## In2HfF6 (space group C2/m)
ML-DFT-HSE06 results
estimated direct band gap with SOC: 3.56 eV

## KRbNa4Y2F12 (space group #146)
ML-DFT-r2SCAN results
band gap Eg neglecting spin-orbit coupling (r2SCAN): 7.36 eV

## Y2MgZn2Pt3S2 (space group #115)
ML-DFT-r2SCAN results
interband imaginary permittivity ε″ at 0.75 eV: 28.1

## SrHgGeS4 (space group #40)
ML-r2SCAN+rVV10 and r2SCAN results
highest transverse thin-film piezoelectric coefficient e31,f: 0.259 C m⁻²

## I-42d AgAlS2(101) on P-3m1 CaMg2As2(10-11)
ML-r2SCAN+rVV10 results
shortest interatomic distance across the interface: 2.40 angstrom

## CuPd3Se6 (space group #146)
ML-DFT-r2SCAN results
imaginary part of the dielectric function at 633 nm: 23.8

## CoGa3(111) [P42/mnm] on RuSi(110) [P213]
ML-r2SCAN+rVV10 results
interfacial dipole: -0.76 eV

## Zn5SnP2 (space group #119)
ML-r2SCAN+rVV10 results
calculated density: 5.62 g cm⁻³

## TmCoO3 (space group #62)
ML-r2SCAN+U results
mean atomic volume: 10.00 Å³/atom

## PrBiIn5 (space group Pnnm)
ML-DFT-r2SCAN results
universal anisotropic index: 0.40

## CaReH3 (space group #166)
ML-DFT-r2SCAN results
calculated density: 7.16 g cm⁻³

## TiMnCoRh (space group #216)
ML-DFT-r2SCAN results
degree of spin polarisation at the Fermi energy: 58 %

## ZrCO4 (space group I41/amd)
ML-r2SCAN+rVV10 shifted to the HSE06 gap results
birefringence in the long-wavelength limit: 0.163

## Sr3BaTi4O12 (space group #5)
ML-r2SCAN shifted to the HSE06 gap results
direct absorption onset at α = 1 μm⁻¹: 3.85 eV

## Ta3TiV4B6 (space group #123)
ML-DFT-r2SCAN results
rms Fermi velocity ⟨v_F²⟩^(1/2): 4.01 ×10⁵ m/s

## Ti8FeZn3 (space group P4/mmm)
ML-DFT-r2SCAN results
plasma frequency along the direction where it is lowest: 1.79 eV

## Sc2Cu9Ru3C5 (space group #131)
ML-DFT-r2SCAN results
unscreened Drude plasma energy: 2.93 eV

## Ca2Au3Sn4Bi (space group #143)
ML-DFT-r2SCAN results
optical reflectivity R at 550 nm: 60.3 %

## LaScO3 (space group Pm)
ML-DFT-HSE06 results
estimated smallest direct gap: 5.66 eV

## Ca3OTe2 (space group #15)
ML-DFT-r2SCAN results
band gap Eg neglecting spin-orbit coupling (r2SCAN): 2.57 eV

## Bi2GaAlO6 (space group #146)
ML-r2SCAN+U results
average acoustic velocity: 2.78 km/s

## Zn(0001) on V-terminated V2AlC(0001)
ML-r2SCAN+rVV10 results
remark: this method failed a lab check
work of adhesion (capped at twice the metal surface energy): 1.13 J/m^2

## CsEuBr3 (space group #62)
ML-r2SCAN+rVV10 and HSE06 results
optical polarizability: 18.0 Å³ per formula unit

## Ti2ZnPtSb2 (space group #122)
ML-DFT-r2SCAN results
piezoelectric voltage constant g33 maximized over crystal orientation: 17 mV m/N